Output of a DFT surrogate for materials that may not exist (not first-principles results)

Within ML-r2SCAN+rVV10, amorphous Ni60Ti40 oxide (remark: a learned potential made the glass) is found to have a formation energy of -2.45 eV/atom.
amorphous Si57H17B26 at 2.152 g/cm³ was studied in ML-r2SCAN+rVV10 (remark: a learned potential made the glass), where its formation energy equals 0.25 eV/atom.
non-crystalline (WO3)0.535(Ga2O3)0.163(ZnO)0.302 was studied in ML-r2SCAN+rVV10 (remark: a learned potential made the glass), where its formation energy equals -2.07 eV/atom.
Within ML-r2SCAN+rVV10, non-crystalline Sn26Te62Se12 (remark: a learned potential made the glass) is found to have a formation energy of -0.04 eV/atom.
non-crystalline Si40Te39Se21 was studied in ML-r2SCAN+rVV10 (remark: a learned potential made the glass), where its formation energy equals -0.09 eV/atom.
non-crystalline Ge19Te26Se55 was studied in ML-r2SCAN+rVV10 (remark: a learned potential made the glass), where its formation energy equals -0.08 eV/atom.
Within ML-r2SCAN+rVV10, amorphous Hf82Ca11Al7 oxynitride with 28% N (remark: a learned potential made the glass) is found to have a formation energy of -3.08 eV/atom.
amorphous Sb21Si6Te58S15 was studied in ML-r2SCAN+rVV10 (remark: a learned potential made the glass), where its formation energy equals -0.06 eV/atom.